Rough figures, taken from calculations and perturbed at random

With approximate HSE06, we obtain for Pt_i with charge 0 in rhombohedral YOF a long-range migration barrier (within the (0 0 1) plane) of 1.8 eV. Calculations on the Ge_Si-F_i complex in α-quartz SiO2 with approximate HSE06 (remark: Ge_Si–F_i can rearrange into a lower defect; F_i can rearrange into a lower defect) yield a binding energy in the neutral charge state of 0.18 eV. Calculations on N substituting for O adjacent to the O monovacancy in Hf0.5Zr0.5O2 in hafnia's polar orthorhombic form, with Hf and Zr in alternate (001) planes with approximate HSE06 (remark: the host may rearrange around N_O–v_O(+7); N_O–v_O(+7) may not be converged; N_O–v_O(+5) may not be converged; a level of N_O–v_O may be missing) yield a +7/+5 thermodynamic level (from VBM) of 1.12 eV. With approximate HSE06, we obtain for Mn substituting for Al in wurtzite AlN (space group P63mc) a thermodynamic charge transition level (0/-1) from the valence band of 2.52 eV. Calculations on a complex of manganese at a gallium site and tin replacing a gallium atom in wurtzite GaN with approximate HSE06 yield a binding energy (positive if they attract) (Mn_Ga(+1) + Sn_Ga(+1) → Mn_Ga–Sn_Ga(+2)) of -0.84 eV. Calculations on a complex of a C atom occupying an Al site and substitutional Y on the Al sublattice in α-Al2O3 with approximate HSE06 yield a binding energy (positive if they attract) (C_Al(+2) + Y_Al(0) → C_Al–Y_Al(+2)) of 0.87 eV. With approximate r2SCAN, we obtain for Ti_Pt bound to a nearest-neighbour Pt vacancy in fcc Pt (remark: The lowest form has the vacancy as far from the guest as the definition allows, so they may repel, and be kept together only by the definition) a long-range migration barrier (in all three dimensions) of 1.68 eV. Calculations on the first-neighbour pair formed by N at a site normally held by O and Ti on the Mg sublattice in rock-salt MgO with approximate HSE06 yield a binding energy (positive if they attract) (Fermi level at the conduction band's bottom) of 0.16 eV. With approximate HSE06, we obtain for vacancy-mediated O_F (V_F partner) [0] in CaF2 (space group Fm-3m) (fluorite-type) a migration enthalpy (in all three dimensions) of 1.46 eV. Calculations on H(i) [-1] in Sc2O3 (space group Ia-3) (bixbyite) with approximate r2SCAN yield a migration barrier (in all three dimensions) of 1.37 eV. Calculations on niobium hopping via vacancies in Ti (space group P63/mmc) (hcp, on Ti's site, paired with a vacancy of Ti) with approximate r2SCAN yield a diffusion barrier (within the (0 0 1) plane) of 0.66 eV. With approximate r2SCAN, we obtain for P migration by the interstitial mechanism in GeO2 (space group P3121) (α-quartz, charge +5) a kinetic barrier to long-range diffusion (along [0 0 1]) of 1.88 eV. With approximate HSE06, we obtain for N at a site normally held by O as a nearest neighbour of the La-on-Hf substitution in hafnon (HfSiO4) (remark: La_Hf–N_O(+1) has rearranged away from the named sites; the host may rearrange around La_Hf–N_O(+1); the host may rearrange around La_Hf–N_O(+3)) a +3/+1 thermodynamic level below the CBM of 5.72 eV. With approximate HSE06, we obtain for N hopping via vacancies in AlAs (space group F-43m) (zinc-blende, on As's site, paired with a vacancy of As, charge +1) a long-range migration barrier (in all three dimensions) of 3.04 eV. Calculations on oxygen substituting for carbon beside beryllium at a carbon site in diamond with approximate HSE06 yield a defect-pair binding energy for Be_C(-1) + O_C(0) → Be_C–O_C(-1) of 5.32 eV. With approximate HSE06, we obtain for substitutional P on the C site and O at a site normally held by C on neighbouring sites in 4H-SiC (space group P63mc) an energy lowering upon pairing, O_C(+2) + P_C(+1) → O_C–P_C(+3) of -0.46 eV. With approximate HSE06, we obtain for the H_i defect paired with substitutional N on the P site at nearest-neighbour distance in zinc-blende GaP (space group F-43m) a 0/-1 level, VBM-referenced of 1.58 eV. With approximate HSE06, we obtain for a nearest-neighbor pair of zinc at an indium site and zinc substituting for indium in cubic InP (space group F-43m) (remark: the host may rearrange around Zn_In–Zn_In(0)) a stabilization energy of the pair in Zn_In(-1) + Zn_In(-1) + 2 h⁺ → Zn_In–Zn_In(0) of 0.13 eV. Calculations on mobile interstitial He in the 0 charge state in ZnS (space group F-43m) (zinc-blende) with approximate r2SCAN yield a migration energy (in all three dimensions) of 0.52 eV. Calculations on the H interstitial immediately neighbouring Al substituting for Ti in anatase TiO2 with approximate HSE06 yield a charge-conserving binding energy for Al_Ti(0) + H_i(+1) → Al_Ti–H_i(+1) of 0.41 eV. Calculations on N at an O site beside N at an O site in InGaZnO4 (space group P2/m) (an ordered alloy) with approximate HSE06 yield a -1/-2 charge-state transition energy above the VBM of 2.03 eV. With approximate HSE06, we obtain for the 1NN complex of one Cl atom in place of a host Se atom with O at a site normally held by Se in 2H-WSe2 an energy of the +1/0 transition above the valence band top of 0.99 eV. With approximate HSE06, we obtain for Sn in interstitial configuration [+2] in Cu2O (cuprite) a migration barrier (in all three dimensions) of 0.64 eV. With approximate HSE06, we obtain for a nearest-neighbor pair of substitutional N on the O sublattice and a N_O substitution in rhombohedral LaAlO3 (space group R-3c) a +3/+2 charge-state transition energy above the VBM of 1.51 eV.